ML estimates (not simulated directly)

compound  symmetry  case  method  result
Ra₂PN₃  Cmce  at a temperature of 300 K  ML-r2SCAN  isotopically pure lattice thermal conductivity 2.86 W/(m K)
Li2SrAl2O2N2  P42/m  (110) surface  ML-r2SCAN  ionization energy 2.62 eV